# Neural-network predictions (not calculations)

ML-r²SCAN+rVV10 run on cubic ScAs(100) on a tetragonal CuGaS2(110) substrate (remark: this method failed a lab check) finished: work per unit area to separate the interface into two free surfaces = 0.67 J/m²
ML-r²SCAN+rVV10 run on Pnma SrSnO3(001) on Pm-3m SrTiO3(110) (remark: this method failed a lab check) finished: work per unit area to separate the interface into two free surfaces = 3.23 J/m²
ML-r²SCAN+rVV10 run on rhombohedral ScCl3(0001) on a cubic GaAs(100) substrate (remark: this method failed a lab check) finished: work per unit area to separate the interface into two free surfaces = 0.20 J/m²
ML-r²SCAN+rVV10 run on tetragonal MgGeP2(101) on a tetragonal Si3Ge(210) [diamond structure (310)] substrate (remark: this method failed a lab check) finished: work per unit area to separate the interface into two free surfaces = 1.71 J/m²